# Approximate values from a learned model for known or invented materials (not simulated directly)

[an ML model of the study of a defect (r2SCAN, against HSE06's band edges)] BeS₄Zn₃ (space group P4̄3m, cubic), zinc-site calcium (remark: further charges may be stable): E_f(defect) at EF = (EV + EC)/2 for the most favorable chemical potentials = 1.52 eV
[ML-r2SCAN with HSE06 band edges] Ag₂BaF₂SrTe₂ (space group P4mm, tetragonal), bromine at an interstitial site, at the defect's most favorable μ limit (remark: further charges may be stable): E_form (EF at midgap) = 2.80 eV
[ML-r2SCAN+rVV10 with HSE06 band edges] Ga₂Se₂Te (space group I4₁md, tetragonal), antisite tellurium on the gallium sublattice, at the defect's most favorable μ limit (remark: further charges may be stable): E_form (EF at midgap) = 1.73 eV
[ML-r2SCAN with HSE06 band edges] InO₄P (space group P2/c, monoclinic), indium-site iron, at the defect's most favorable μ limit (remark: further charges may be stable): E_form (EF at midgap) = 0.45 eV